Estimated by a model fitted to DFT

| Formula | Theory | Remark | Ideal work of separation [J m-2] |
|---|---|---|---|
| boron arsenide (111)A [F-43m] with a niobium arsenide (001) [I41md] overlayer | ML-predicted r2SCAN+rVV10 | this method failed a lab check: work of separation | 3.54 |